Neural-network predictions

Within ML-r²SCAN, orthorhombic HfTi2Ru2CuAl3 (Amm2, No. 38) is found to have an absorption of a small sphere in water (400 to 700 nm) of 12 μm²/μm³.